| formula | symmetry | functional | Fermi-level DOS including spin-orbit effects [per eV per atom] |
|---|---|---|---|
| La4SbN3 | Pmmm | ML-r2SCAN+rVV10 | 0.0255 |
| Ni2ZrYAs2 | P6_3/mmc | ML-r2SCAN | 0.393 |
| CaRhIr2Mg4 | R-3m | ML-r2SCAN | 0.339 |
| Ca2PtCr | Fm-3m | ML-r2SCAN | 0.348 |